Machine-learning estimates, not calculations

compound & theory & remark & ideal work of separation [J/m²] \\
\hline
InTaO4(010)–Sn(100) interface & ML-predicted r²SCAN+rVV10 & this method failed a lab check: a work of adhesion's change between two substrates & 0.82 \\
ε-GaSe(0001)/orthorhombic MoO3(100) interface & ML-predicted r²SCAN+rVV10 & - & 0.2 \\
TiN(110)–Pt3Sn(111) interface & ML-predicted r²SCAN+rVV10 & this method has passed no lab check, and failed one on pairs that react & 3.19 \\
tetragonal Hf2Si(001)/cubic PbTe(100) interface & ML-predicted r²SCAN+rVV10 & this method failed a lab check: work of separation & 2.39 \\